Estimates from a network trained on simulations for known or invented materials (not simulated directly)

Calculations on the La-Cu-In compound La2Cu2In (P4/mbm, No. 127) with ML-r2SCAN+rVV10 yield a compression modulus of 63 GPa.
Calculations on lithium calcium tin sulfide (Li2CaSnS4) (R3m, No. 160) with ML-HSE06 hybrid DFT yield a predicted band gap of 1.27 eV.
Calculations on a film of SiTi on a-ZrO2 with ML-r2SCAN meta-GGA (remark: a learned potential made the glass) yield an unrelaxed work of separation of 2.39 J/m2.
Calculations on a-SiAlLaOxNy (Si:Al:La = 52:39:9, O:N = 86:14) with ML-r2SCAN meta-GGA (remark: a learned potential made the glass) yield a DC dielectric constant of 8.0.
Calculations on I on O's site in Sr2In2O5 (Ima2) with ML-HSE06 hybrid DFT (remark: further charges may be stable) yield a (0/+) level relative to the valence band maximum of 2.28 eV.
Calculations on cesium beryllium titanium sulfide (Cs2BeTiS4) (Fddd, No. 70) with ML-r2SCAN+rVV10 yield an isotope-pure κph at T = 300 K, averaged over directions (BTE, r2SCAN) of 1.09 W m⁻¹ K⁻¹.
With ML-r2SCAN meta-GGA, we obtain for Ba3Sr9Sc4O16F4 (P422, No. 89) a compression modulus of 100 GPa.
Calculations on the (10-17) surface plane of lithium vanadium nitride (LiVN2) (R-3m, No. 166) with ML-r2SCAN+rVV10 yield a surface energy γ of 1.01 J/m2.
With an ML model of the study of a defect (r2SCAN, against HSE06's band edges, with one trapped carrier's self-interaction removed), we obtain for erbium replacing lanthanum (Er_La) in La2MgO2Se2 (P-4m2, No. 115) (remark: further charges may be stable) an E_f(defect) at EF = (EV + EC)/2 for the most favorable chemical potentials of 0.29 eV.
Calculations on rhodium in cobalt at 500 K with ML-r2SCAN meta-GGA yield a free energy of solute segregation to grain boundaries of -0.24 eV.
Calculations on palladium diffusion via vacancies in Cr-Ni-Pd compound Cr2NiPd8 (C2/m, No. 12) (path: the easiest) with ML-r2SCAN on a learned potential's paths yield a barrier height for migration of 0.96 eV.
With ML-r2SCAN+rVV10, we obtain for C13H17ClN2O (P-1, No. 2) a predicted band gap of 3.29 eV.
Calculations on Cs2YSb4O12F (P1) with ML-r2SCAN+rVV10 yield a G of 35.4 GPa.
With ML-HSE06 hybrid DFT, we obtain for a sulfur vacancy (V_S) in Sn4Te3S (P4mm, No. 99) (remark: further charges may be stable) a (−/0) level relative to the valence band maximum of 0.04 eV.
Calculations on a-Ta2O5-Ga2O3-La2O3 (23 mol% Ga2O3 and 19 mol% La2O3, balance Ta2O5) with ML-r2SCAN+rVV10 (remark: a learned potential made the glass) yield an energy of formation ΔEf of -3.00 eV per atom.
With an ML model of the study of a defect (r2SCAN+rVV10, against HSE06's band edges), we obtain for a hydrogen interstitial (H_i) in molybdenum sulfide selenide (P6_3mc, No. 186) (remark: further charges may be stable) an E_f(defect) at EF = (EV + EC)/2 for the most favorable chemical potentials of 1.88 eV.
With ML-r2SCAN meta-GGA, we obtain for Na2CaEuF8 (I-4m2) a formation enthalpy of -3.38 eV per atom.
With ML-r2SCAN+rVV10, we obtain for the (0001) surface plane of hexagonal perovskite Ba5Ta4O15 an ionization energy of 5.12 eV.
Calculations on Y4MgSc12Pd7 (P6/mmm) with ML-r2SCAN meta-GGA yield a formation enthalpy of -0.53 eV per atom.
Calculations on a film of Pd on a-Al2O3 with ML-r2SCAN meta-GGA (remark: a learned potential made the glass) yield an unrelaxed work of separation of 1.03 J/m2.
With ML-r2SCAN with HSE06 band edges, we obtain for a native oxygen interstitial (O_i) in zinc metasilicate (R-3c, No. 167) (remark: further charges may be stable) a (−/0) level relative to the valence band maximum of 3.28 eV.
Calculations on a-Sn0.77Ga0.14Te0.09O1.93 with ML-r2SCAN+rVV10 (remark: a learned potential made the glass) yield an E of 120 GPa.
Calculations on the TiSi-terminated Ti5Si3(10−11)–Sb(0001) interface with ML-r2SCAN+rVV10 (remark: this method failed a lab check) yield an ideal work of separation of 1.64 J/m2.
Calculations on amorphous As15Ge12Sb6Se67 with ML-r2SCAN meta-GGA (remark: a learned potential made the glass) yield a DC dielectric constant of 10.6.
Calculations on the cubic InAs(100)/monoclinic As2Te3(201) heterojunction with ML-r2SCAN+rVV10 with HSE06 band edges yield a VBO (InAs − As2Te3) of 0.33 eV.
With ML-r2SCAN meta-GGA, we obtain for a-SiTaYOxNy (Si:Ta:Y = 62:27:11, O:N = 71:29) (remark: a learned potential made the glass) a predicted band gap Eg including band-tail states of 2.70 eV.
Calculations on the Fe-Al compound Fe7Al (C2/m, No. 12) with ML-r2SCAN meta-GGA yield a bare plasma frequency ωpl of 5.07 eV.
Calculations on the interface between NbIr and CdS(0001) with ML-r2SCAN with HSE06 band edges (remark: this method failed a lab check) yield a barrier height ΦBn of -0.14 eV.
Calculations on I4/mmm WSi2(101) on P42/mnm SnO2(100) with ML-r2SCAN+rVV10 (remark: this method failed a lab check) yield an ideal work of separation of 2.15 J/m2.
With ML-HSE06 with spin–orbit coupling, we obtain for the Mg0.9375Hg0.0625S/GaSb0.0625As0.9375 interface, coherently strained to (001)-oriented Si0.5Ge0.5 (remark: this method failed a lab check) a VBO (Hg0.0625Mg0.9375S − GaAs0.9375Sb0.0625) of -2.33 eV.
With ML-HSE06 hybrid DFT, we obtain for Ag4CdFe2TiO8 (C2/m, No. 12) a predicted band gap of 2.26 eV.
With ML-r2SCAN meta-GGA, we obtain for a-Si0.78Ta0.09La0.07Mg0.06O1.95 (remark: a learned potential made the glass) a per-atom formation energy of -2.97 eV per atom.